Task: estimate the ML-r²SCAN result for CaLaGaCuAg2 in R-3m, rhombohedral.
Answer: Debye temperature 195 K